Machine-learning estimates, not calculations

[surrogate HSE06] diamond-cubic Ge [Fd-3m], interstitial Cl next to interstitial F: binding energy of the complex (energy released on pairing) for neutral defects = 1.44 eV
[estimated HSE06] GaP, defect pair of Sn on the Ga site and F on the P site: binding energy of the complex (energy released on pairing) for neutral defects = 1.56 eV
[ML-predicted HSE06] 4H-SiC, defect pair of Ga on the Si site and Be on the C site: binding energy of the complex (energy released on pairing) for Fermi level in the middle of the gap = -0.14 eV
[estimated HSE06] hafnon (HfSiO₄), defect pair of N on the O site and I on the O site: binding energy of the complex (energy released on pairing) for (I_O–N_O)⁶⁺ formed from I_O⁺ + N_O⁵⁺ = -1.02 eV
[surrogate HSE06] alpha-quartz SiO₂ [P3₂21, #154], defect pair of the N interstitial and Ge on the Si site: binding energy of the complex (energy released on pairing) for (Ge_Si–Nᵢ)⁰ formed from Ge_Si⁰ + Nᵢ⁰ = 0.12 eV
[ML-predicted HSE06] alpha-Al₂O₃, defect pair of Si on the O site and Mg on the Al site: binding energy of the complex (energy released on pairing) for (Mg_Al–Si_O)⁺ formed from Mg_Al⁻ + Si_O²⁺ = 1.32 eV
[ML-HSE06] cubic Y₂O₃ [Ia3̄, #206], defect pair of In on the Y site and Al on the Y site: binding energy of the complex (energy released on pairing) for (Al_Y–In_Y)⁺ formed from Al_Y⁺ + In_Y⁰ = 0.29 eV
[surrogate HSE06] diamond cubic Si [Fd-3m], interstitial Fe next to interstitial N: binding energy of the complex (energy released on pairing) for (Feᵢ–Nᵢ)⁰ formed from Feᵢ⁰ + Nᵢ⁰ = 1.46 eV
[ML-predicted HSE06] c-BN, defect pair of Zr on the B site and Si on the B site: binding energy of the complex (energy released on pairing) for Fermi level at the conduction band minimum = 1.58 eV
[ML-predicted HSE06] C [Fd-3m], Si on C's site next to interstitial Na: binding energy of the complex (energy released on pairing) for neutral defects = -0.18 eV
[estimated HSE06] monoclinic ZrO2 [P21/c], Hf on Zr's site next to W on Zr's site: binding energy of the complex (energy released on pairing) for (Hf_Zr–W_Zr)²⁺ formed from Hf_Zr⁰ + W_Zr²⁺ = 0.05 eV
[estimated HSE06] tungstenite (WS₂) [P6₃/mmc, #194], defect pair of Y on the W site and Ca on the W site: binding energy of the complex (energy released on pairing) for neutral defects = 1.38 eV